Learned estimates of DFT results (not first-principles results).

[ML-r2SCAN+U shifted to the HSE06 gap] MgRhSO6 (#102): index of refraction at 589 nm for light polarized perpendicular to the c-axis = 2.01
[ML-r2SCAN with HSE06 band edges] Rh2Sn on 4H-SiC(000-1) (remark: this method failed a lab check): E_F − E_v at the interface = 1.99 eV
[ML-r²SCAN] LaRh4Al6 (P-6m2): resistivity × MFP along the best axis = 9.4 ×10⁻¹⁶ Ω m²
[ML-r²SCAN] SrSc2TiS6 (#15), at T = 300 K: percentage of lattice thermal conductivity from wave-like tunnelling = 15.0
[ML-r²SCAN] Dy2YMg3Cu4Sn2 (#119): vibrational Helmholtz energy A_vib at 100 K = 20.5 meV per atom
[ML-r2SCAN+rVV10] Gd2HgS4 (#122): specific isochoric heat capacity c_v at T = 298 K = 0.248 J g⁻¹ K⁻¹
[ML-HSE] ScSb15O24 (#6): optical refractive index = 2.14
[ML-r2SCAN, against HSE06's band edges] Bi4O4Se3 (#38), As-for-Se substitution: deepest defect level measured from the nearest band edge = 0.384 eV